Machine-learning estimates, not calculations

- NaCl-type InTe(111)/trigonal BaMg₂As₂(0001): surrogate r²SCAN+rVV10 (remark: this method failed a lab check: work of separation) work of separation W_sep 0.7 J m-2
- Ce(111) in contact with B-terminated NbB₂(0001): surrogate r²SCAN+rVV10 (remark: this method has passed no lab check, and failed one on pairs that react) work of separation W_sep 5 J m-2
- orthorhombic ZrGe₂(021)/delafossite PtCoO₂(0001): surrogate r²SCAN+rVV10 work of separation W_sep 4.8 J m-2
- P4/mbm V3B2(100) on I-42d AgGaS2(101): surrogate r²SCAN+rVV10 (remark: this method failed a lab check: work of separation) work of separation W_sep 3 J m-2
- hexagonal C(0001)/trigonal Ta₂C(101̄0): surrogate r²SCAN+rVV10 work of separation W_sep 1.8 J m-2
- olivine-type BeAl₂O₄(100)/tetragonal Si₃Ge(210) [diamond structure (310)]: surrogate r²SCAN+rVV10 work of separation W_sep 1.9 J m-2
- full-Heusler Co₂FeSi(111)/CrSi2-type TaGe₂(101̄0): surrogate r²SCAN+rVV10 work of separation W_sep 4.4 J m-2
- TiAl3-type NbGa₃(112)/cubic YIr₂(100): surrogate r²SCAN+rVV10 work of separation W_sep 3.8 J m-2
- trigonal Sc₂C(0001)/cubic ScSb(100): surrogate r²SCAN+rVV10 work of separation W_sep 2.2 J m-2
- tetragonal NbAs(001)/orthorhombic Ti₆Ge₅(110): surrogate r²SCAN+rVV10 work of separation W_sep 3.7 J m-2
- hexagonal Ho(101̄0)/trigonal SiO₂(101̄0): surrogate r²SCAN+rVV10 (remark: this method failed a lab check: work of separation) work of separation W_sep 3.6 J m-2
- hexagonal Ru(0001)/tetragonal Cu₂ZnGeSe₄(101): surrogate r²SCAN+rVV10 (remark: this method failed a lab check: work of separation) work of separation W_sep 2.7 J m-2
- hexagonal LaCu₂(0001)/hexagonal LaZn₅(0001): surrogate r²SCAN+rVV10 work of separation W_sep 2.8 J m-2
- Cmcm VB(010) on P-3m1 Ta2C(0001): surrogate r²SCAN+rVV10 work of separation W_sep 6.1 J m-2
- P63/mmc Ho(0001) on Fddd TiSi2(111): surrogate r²SCAN+rVV10 work of separation W_sep 3.1 J m-2
- triclinic Nb₂Se₉(001)/rhombohedral KHoS₂(101̄4): surrogate r²SCAN+rVV10 work of separation W_sep 0.4 J m-2
- orthorhombic TiGe₂(010)/orthorhombic Zr₃AlN(001): surrogate r²SCAN+rVV10 work of separation W_sep 2.6 J m-2
- rutile-type IrO₂(100)/rhombohedral TlBiTe₂(0001): surrogate r²SCAN+rVV10 (remark: this method failed a lab check: work of separation) work of separation W_sep 1.2 J m-2
- tetragonal HfSiS(001)/orthorhombic IrSi(011): surrogate r²SCAN+rVV10 work of separation W_sep 0.9 J m-2
- orthorhombic RuB₂(110)/tetragonal WO₃(001): surrogate r²SCAN+rVV10 (remark: this method failed a lab check: work of separation) work of separation W_sep 1.2 J m-2
- cubic GaP(110)/orthorhombic Sr₃P₄(010): surrogate r²SCAN+rVV10 work of separation W_sep 0.9 J m-2
- tetragonal MnPd(101)/hexagonal Ru(101̄0): surrogate r²SCAN+rVV10 work of separation W_sep 3.9 J m-2
- Fm-3m LaSe(100) on Fm-3m Rb2PtCl6(100): surrogate r²SCAN+rVV10 (remark: this method failed a lab check: work of separation) work of separation W_sep 0.4 J m-2
- orthorhombic V₆Si₅(010)/orthorhombic K₂S₃(010): surrogate r²SCAN+rVV10 (remark: this method failed a lab check: work of separation) work of separation W_sep 2.4 J m-2
- C2/m BaBiO3(10-1) on P-4m2 InGaAs2(100) [zincblende (110)]: surrogate r²SCAN+rVV10 work of separation W_sep 1.7 J m-2
- cubic Co₂MnSi(111)/anti-K2NiF4-type Ca₄Bi₂O(001): surrogate r²SCAN+rVV10 (remark: this method failed a lab check: work of separation) work of separation W_sep 1.6 J m-2
- ζ-Fe2N-type W₂C(111)/rutile-type RuO₂(110): surrogate r²SCAN+rVV10 work of separation W_sep 4.1 J m-2
- rhombohedral Bi₃Se₄(0001)/hexagonal Re(0001): surrogate r²SCAN+rVV10 work of separation W_sep 2.4 J m-2
- I4/mmm TaNi2(112) on P21/c Pt5Se4(001): surrogate r²SCAN+rVV10 work of separation W_sep 2.7 J m-2
- tetragonal TiGa₃(001)/scheelite-type CaWO₄(101): surrogate r²SCAN+rVV10 (remark: this method failed a lab check: work of separation) work of separation W_sep 0.8 J m-2
- orthorhombic Ir₂Si(100)/cubic MgS(100): surrogate r²SCAN+rVV10 (remark: this method failed a lab check: work of separation) work of separation W_sep 1.5 J m-2
- Pm-3n Mo3Ga(111) on P63/mmc Cd(0001): surrogate r²SCAN+rVV10 work of separation W_sep 2.5 J m-2